Surrogate-model predictions

We ran estimated HSE06 on the (La_Hf + As_Hf) complex in monoclinic hafnium dioxide in P21/c, no. 14 (remark: shallow levels aren't counted) and found that its (-4/-2) charge transition level below the CBM is 0.66 eV.
We ran ML-predicted HSE06 on the (v_P + In_Ga) complex in cubic gallium(III) phosphide (remark: shallow levels aren't counted) and found that its (-2/-1) charge transition level above the VBM is 2.01 eV.
When the (Sc_C + Be_C) complex in beta-silicon carbide is calculated with ML-estimated HSE06 (remark: shallow levels aren't counted), the (0/+1) charge transition level above the VBM is 1.11 eV.
When the (Li_i + In_Ti) complex in rutile titania is calculated with ML-estimated HSE06, the binding energy for (In_Ti–Li_i) (q = 0) from In_Ti (q = -1) + Li_i (q = +1) (isolated defects minus complex) is 0.05 eV.
We ran ML-estimated HSE06 on the (Na_La + Mo_La) complex in A-lanthanum(III) oxide and found that its binding energy for (Mo_La–Na_La) (q = +1) from Mo_La (q = +3) + Na_La (q = -2) (isolated defects minus complex) is 1.05 eV.
We ran ML-HSE06 on the (O_i + Sn_Al) complex in α-aluminium oxide in R-3c, no. 167 and found that its binding energy for n-type limit, E_F = E_c (isolated defects minus complex) is 0.12 eV.
We ran surrogate HSE06 on the (H_i + Co_i) complex in diamond cubic silicon (remark: shallow levels aren't counted) and found that its (0/+2) charge transition level above the VBM is 0.06 eV.
We ran ML-predicted HSE06 on Sc on Zr's site next to a vacancy of Zr in monoclinic ZrO2 in P21/c and found that its binding energy for (Sc_Zr–v_Zr) (q = -5) from Sc_Zr (q = -1) + v_Zr (q = -4) (isolated defects minus complex) is -0.57 eV.
We ran ML-HSE06 on the (Sb_Si + C_Si) complex in α-quartz silicon dioxide and found that its binding energy for p-type limit, E_F = E_v (isolated defects minus complex) is -0.22 eV.
When the (Na_Ga + Hf_Ga) complex in β-gallia is calculated with ML-predicted HSE06, the binding energy for (Hf_Ga–Na_Ga) (q = -1) from Hf_Ga (q = +1) + Na_Ga (q = -2) (isolated defects minus complex) is 1.02 eV.
We ran ML-estimated HSE06 on the (Cl_i + Hf_Al) complex in w-aluminum nitride (remark: shallow levels aren't counted) and found that its (+1/+2) charge transition level above the VBM is 2.33 eV.
When the (Te_S + Na_W) complex in 2H-tungsten disulphide is calculated with ML-predicted HSE06, the binding energy for E_F = E_v + E_g/2 (isolated defects minus complex) is 0.59 eV.
When the (K_i + Ti_Ga) complex in cubic gallium antimonide is calculated with ML-predicted HSE06, the binding energy for E_F = E_v + E_g/2 (isolated defects minus complex) is -0.17 eV.
When As on C's site next to Te on C's site in C in Fd-3m is calculated with ML-estimated HSE06, the binding energy for neutral defects (isolated defects minus complex) is 0.99 eV.
When As on In's site next to interstitial H in zinc-blende InP in F-43m is calculated with estimated HSE06, the binding energy for (As_In–H_i) (q = +1) from As_In (q = 0) + H_i (q = +1) (isolated defects minus complex) is 1.25 eV.
We ran ML-predicted HSE06 on Al on Mo's site next to Mg on Mo's site in 2H-MoS2 in P63/mmc and found that its binding energy for n-type limit, E_F = E_c (isolated defects minus complex) is -1.81 eV.
We ran surrogate HSE06 on the (Nb_Zn + Ga_S) complex in sphalerite (zinc(II) sulfide) and found that its binding energy for p-type limit, E_F = E_v (isolated defects minus complex) is -0.64 eV.
When W migration by the interstitial mechanism in LaAlO3 in R-3c (rhombohedral, charge +4) is calculated with ML-r2SCAN, the migration barrier is 2.53 eV.
When F on N's site next to interstitial Be in wurtzite GaN in P63mc is calculated with estimated HSE06 (remark: shallow levels aren't counted), the (0/+2) charge transition level above the VBM is 2.94 eV.
When Be on Zr's site next to a vacancy of O in HfZrO4 in Pc (an ordered alloy) is calculated with ML-estimated HSE06 (remark: shallow levels aren't counted), the (-4/-2) charge transition level above the VBM is 5.47 eV.
When the (Ti_Ga + Al_Ga) complex in zinc-blende gallium(III) arsenide is calculated with ML-estimated HSE06, the binding energy for E_F = E_v + E_g/2 (isolated defects minus complex) is -0.01 eV.
When Ta_i migration in rhombohedral yttrium oxyfluoride (+3 charge state) is calculated with ML-HSE06, the migration barrier is 1.75 eV.
We ran ML-HSE06 on diffusion of the Br_O-v_O complex in zircon-type hafnium orthosilicate (+1 charge state) and found that its migration barrier is 4.26 eV.
When the (K_i + F_Se) complex in sphalerite zinc(II) selenide is calculated with surrogate HSE06, the binding energy for p-type limit, E_F = E_v (isolated defects minus complex) is -0.12 eV.
We ran surrogate HSE06 on the (Sr_Y + Ge_Y) complex in cubic yttrium(III) oxide and found that its binding energy for neutral defects (isolated defects minus complex) is 4.23 eV.
When N migration by the vacancy mechanism in GeO2 in P42/mnm (rutile, on O's site, paired with a vacancy of O, charge -1) is calculated with surrogate r2SCAN, the migration barrier is 3.65 eV.
We ran ML-predicted HSE06 on the (S_O + S_O) complex in bixbyite indium sesquioxide in Ia-3, no. 206 and found that its binding energy for E_F = E_v + E_g/2 (isolated defects minus complex) is 0.56 eV.
When the (N_i + Si_B) complex in h-boron nitride is calculated with estimated HSE06 (remark: shallow levels aren't counted), the (-2/-1) charge transition level above the VBM is 3.96 eV.
We ran ML-HSE06 on Ga on Ge's site next to Zn on Ge's site in diamond-cubic Ge in Fd-3m (remark: shallow levels aren't counted) and found that its (-3/-2) charge transition level above the VBM is 0.5 eV.
We ran surrogate HSE06 on the (I_Te + Ag_Cd) complex in cubic cadmium telluride and found that its binding energy for E_F = E_v + E_g/2 (isolated defects minus complex) is 0.5 eV.
We ran surrogate HSE06 on Ca on F's site next to Ni on Ca's site in CaF2 in Fm-3m and found that its binding energy for neutral defects (isolated defects minus complex) is 3.17 eV.
When the (H_i + Ga_O) complex in wurtzite zinc(II) oxide in P63mc, no. 186 is calculated with estimated HSE06 (remark: shallow levels aren't counted), the (0/+2) charge transition level above the VBM is 1.18 eV.